{"formula": "Hf3PdSb7", "sg": "Pmm2, No. 25", "xc": "ML-r2SCAN", "DOS at EF [per eV per atom]": 0.288}
{"formula": "CaZn17Zr", "sg": "R3m, No. 160", "xc": "ML-r2SCAN", "DOS at EF [per eV per atom]": 0.226}
{"formula": "As7Cu28Rh4SZn4", "sg": "I-4m2, No. 119", "xc": "ML-r2SCAN", "DOS at EF [per eV per atom]": 0.303}
{"formula": "Ir3Ni7", "sg": "Amm2, No. 38", "xc": "ML-r2SCAN", "DOS at EF [per eV per atom]": 1.32}
{"formula": "PPd6Sr2", "sg": "C2/m, No. 12", "xc": "ML-r2SCAN", "DOS at EF [per eV per atom]": 0.463}
{"formula": "Au2Cu11Ga5Ta", "sg": "P2_1/m, No. 11", "xc": "ML-r2SCAN", "DOS at EF [per eV per atom]": 0.301}
{"formula": "Ga3Ni12Pt", "sg": "P4/mmm, No. 123", "xc": "ML-r2SCAN", "DOS at EF [per eV per atom]": 0.81}
{"formula": "Sc3TaTi5Au5", "sg": "P-1", "xc": "ML-r2SCAN", "DOS at EF [per eV per atom]": 0.633}
{"formula": "Bi2NiPb4Pd7Sn14", "sg": "P-6m2, No. 187", "xc": "ML-r2SCAN", "DOS at EF [per eV per atom]": 0.394}
{"formula": "Cr2Mg6Pd27Pt3Si2", "sg": "P4/mmm, No. 123", "xc": "ML-r2SCAN", "DOS at EF [per eV per atom]": 0.83}
{"formula": "Al6NbPd2", "sg": "C2/m, No. 12", "xc": "ML-r2SCAN", "DOS at EF [per eV per atom]": 0.327}
{"formula": "Ru9Ti2Y", "sg": "R-3m, No. 166", "xc": "ML-r2SCAN", "DOS at EF [per eV per atom]": 1.15}
{"formula": "Mg24Ti5", "sg": "I-43m, No. 217", "xc": "ML-r2SCAN", "DOS at EF [per eV per atom]": 0.550}
{"formula": "SnGe3Pt28", "sg": "R3m", "xc": "ML-r2SCAN", "DOS at EF [per eV per atom]": 1.05}
{"formula": "NiPt3", "sg": "P4/mmm, No. 123", "xc": "ML-r2SCAN", "DOS at EF [per eV per atom]": 0.90}
{"formula": "Au14Ba2GaMg3Sn", "sg": "P1, No. 1", "xc": "ML-r2SCAN", "DOS at EF [per eV per atom]": 0.309}
{"formula": "BaCa2CoScTe6", "sg": "P4/mmm, No. 123", "xc": "ML-r²SCAN+rVV10", "DOS at EF [per eV per atom]": 0.201}
{"formula": "CoGe8Ir4Pd3Sc3Ti", "sg": "P-4m2, No. 115", "xc": "ML-r2SCAN", "DOS at EF [per eV per atom]": 0.422}
{"formula": "C2Ga2Ti3V", "sg": "P3m1, No. 156", "xc": "ML-r2SCAN", "DOS at EF [per eV per atom]": 0.380}
{"formula": "Ca3Mg7Ag4", "sg": "C2/m", "xc": "ML-r2SCAN", "DOS at EF [per eV per atom]": 0.495}
{"formula": "CuNiSe2", "sg": "P-4m2", "xc": "ML-r2SCAN", "DOS at EF [per eV per atom]": 0.74}
{"formula": "AlAs3V12", "sg": "Pmmm, No. 47", "xc": "ML-r²SCAN+rVV10", "DOS at EF [per eV per atom]": 1.06}
{"formula": "La14Mg2Sn4Os3Pt6", "sg": "P31m", "xc": "ML-r2SCAN", "DOS at EF [per eV per atom]": 0.596}
{"formula": "Ca3HfZn2", "sg": "Pnma, No. 62", "xc": "ML-r2SCAN", "DOS at EF [per eV per atom]": 0.679}